Surrogate-model predictions for real and hypothetical materials

AgBaP [Cmcm] was studied in ML-r2SCAN+rVV10 and r2SCAN, where its electron-polaron binding energy E_b equals 17 meV.

CsKCuAs [P21/m] was studied in ML-r2SCAN+rVV10 and r2SCAN, where its electron-polaron binding energy E_b equals 22 meV.

CaSiN2 [Pna2_1] was studied in ML-DFT (r2SCAN), where its electron-polaron binding energy E_b equals 190 meV.

Within ML-r2SCAN+rVV10 and r2SCAN, Ba4SbPO [I4mm] is found to have an electron-polaron binding energy E_b of 30 meV.

Li2BaSiO4 [P63cm] was studied in ML-DFT (r2SCAN), where its electron-polaron binding energy E_b equals 168 meV.

Zn4AlMgRbTe7 [P2_1] was studied in ML-DFT (r2SCAN), where its electron-polaron binding energy E_b equals 14 meV.

Within ML-DFT (r2SCAN), K4GeO4 [P2_1/c] is found to have an electron-polaron binding energy E_b of 138 meV.

Within ML-DFT (r2SCAN), Te6TiS8 [Fm-3m] is found to have an electron-polaron binding energy E_b of 17 meV.

HfSeS [P3m1] was studied in ML-r2SCAN+rVV10 and r2SCAN, where its electron-polaron binding energy E_b equals 41 meV.

Within ML-r2SCAN+rVV10 and r2SCAN, C20H22MnN12O4 [P-1] is found to have an electron-polaron binding energy E_b of 145 meV.

CaSe2 [I4/mcm] was studied in ML-r2SCAN+rVV10 and r2SCAN, where its electron-polaron binding energy E_b equals 26 meV.

Within ML-DFT (r2SCAN), TcMgB7O15 [P-1] is found to have an electron-polaron binding energy E_b of 367 meV.

WOF4 [I-4m2] was studied in ML-r2SCAN+rVV10 and r2SCAN, where its electron-polaron binding energy E_b equals 310 meV.

Within ML-DFT (r2SCAN), Al3YPb2O8 [Pn-3m] is found to have an electron-polaron binding energy E_b of 162 meV.

Within ML-r2SCAN+rVV10 and r2SCAN, Rb2ZnPtSe3 [Immm] is found to have an electron-polaron binding energy E_b of 36 meV.

NbSeSCl2 [C2/m] was studied in ML-DFT (r2SCAN), where its electron-polaron binding energy E_b equals 50 meV.

As2Se2S [Cc] was studied in ML-r2SCAN+rVV10 and r2SCAN, where its electron-polaron binding energy E_b equals 9 meV.

CuCs2F4 [Pnma] was studied in ML-DFT (r2SCAN), where its electron-polaron binding energy E_b equals 254 meV.

InSbSe [Cm] was studied in ML-r2SCAN+rVV10 and r2SCAN, where its electron-polaron binding energy E_b equals 8 meV.

InGeS3 [P-31m] was studied in ML-r2SCAN+rVV10 and r2SCAN, where its electron-polaron binding energy E_b equals 20 meV.

Within ML-r2SCAN+rVV10 and r2SCAN, ordered K0.6Na0.4PO3 [I4/mmm] is found to have an electron-polaron binding energy E_b of 178 meV.

MgAg2GeTe4 [I-42m] was studied in ML-r2SCAN+rVV10 and r2SCAN, where its electron-polaron binding energy E_b equals 3 meV.

Within ML-r2SCAN+rVV10 and r2SCAN, NdLiTe2 [Fd-3m] is found to have an electron-polaron binding energy E_b of 28 meV.

WMg3N4 [Pmn2_1] was studied in ML-DFT (r2SCAN), where its electron-polaron binding energy E_b equals 188 meV.